These calculated values have been blurred a little, so none is exact

formula	case	theory	depth of the -1/-2 level below the CBM [eV]
hafnon (HfSiO4)	B on Si's site next to Ti on Hf's site	approximate HSE06	3.15